Surrogate-model predictions

fluorite CaF2, Cu on Ca's site next to Mg on Ca's site | estimated HSE06 (remark: shallow levels aren't counted) | transition level above valence band (+1/0): 1.58 eV
baddeleyite (ZrO2), complex of substitutional Sn on the Zr sublattice and a W atom occupying a Zr site | ML-HSE06 (remark: shallow levels aren't counted) | +2/+1 ionization level above the VBM: 3.03 eV